At the ML-DFT (r2SCAN) level, monoclinic Tl4P2S6 in C2/m shows a phonon free energy Fph(100 K) of 23.8 meV per atom.